Crystal & Space group & Functional & Remark & Result \\
\hline
Rb4BCdSi2 & P42/m & an ML model of an optimally tuned hybrid with spin-orbit coupling & - & predicted band gap 1.35 eV \\
monolayer GaTe on HfN(100) & - & ML-r2SCAN+rVV10 with HSE06 band edges & this method failed a lab check & electron injection barrier 0.39 eV \\
interface between RuAl(110) and TiO2-ended BaTiO3(001) & - & ML-r2SCAN+rVV10 with HSE06 band edges & - & electron injection barrier 0.11 eV \\
ThLa2 & Imma & ML-DFT (r2SCAN) & - & bulk resistivity at room temperature 70 μΩ·cm \\